Surrogate-model predictions for materials that may not exist (not first-principles results).

[ML-HSE06 hybrid DFT] AlSb (P63mc), Si on Sb's site (remark: further charges may be stable): (1-/0) CTL above the VBM = 0.0 eV
[ML-r²SCAN with HSE06 band edges] ordered Cd0.125Zn0.875Te (F-43m), Sn_Cd (remark: further charges may be stable): (1-/0) CTL above the VBM = 1.9 eV
[ML-r²SCAN+rVV10 with HSE06 band edges] BaTe2 (I4/mcm), N_Te (remark: further charges may be stable): (1-/0) CTL above the VBM = 0.2 eV
[ML-HSE06 hybrid DFT] ZrCl4 (I41/amd), Nb on Zr's site (remark: further charges may be stable): (1-/0) CTL above the VBM = 3.3 eV
[ML-r²SCAN with HSE06 band edges] ordered K0.5Na1.5CuAs (Pm), Se_As (remark: further charges may be stable): (1-/0) CTL above the VBM = 1.4 eV
[ML-r²SCAN with HSE06 band edges] HgTaO3F (P-1), Li_Hg (remark: further charges may be stable): (1-/0) CTL above the VBM = 1.2 eV
[ML-HSE06 hybrid DFT] SrY2O4 (Fd-3m), Al_Y (remark: further charges may be stable): (1-/0) CTL above the VBM = 5.2 eV
[ML-r²SCAN with HSE06 band edges] ordered In0.5Al0.5P (P3m1), C_P (remark: further charges may be stable): (1-/0) CTL above the VBM = 0.1 eV